Rough figures, taken from calculations and perturbed at random.

The ΔE_seg per defect obtained with approximate r2SCAN (Ansatz, on a learned potential's structure, mesh ang: 32) for a Σ5(210) Mo GB with O_i at site 1 is -3.34 eV.
If you need the ΔE_seg per defect for a Σ5(310) grain boundary in W with Cl in hole 1, approximate r2SCAN gives about -3.89 eV.
Using approximate r2SCAN (VASP, on a learned potential's structure, cutoff ev: 450, mesh ang: 32), we find that the ΔE_seg per defect for a Σ27(115) grain boundary in Cu with C in hole 1, in a 2-fold cell is -0.98 eV.
Using approximate r2SCAN (VASP, on a learned potential's structure, cutoff ev: 450, mesh ang: 32), we find that the ΔE_seg per defect for a Σ11(113) grain boundary in Cu with C in hole 1, in a 2-fold cell is -1.2 eV.
